Within ML-HSE06 + SOC, MgSe/Zn0.5Mg0.5Se0.8125Te0.1875 on InP(110) (remark: this method failed a lab check) is found to have a valence band offset E$_{v}$(MgSe) − E$_{v}$(Zn$_{0.5}$Mg$_{0.5}$Se$_{0.8125}$Te$_{0.1875}$) of -0.85 eV.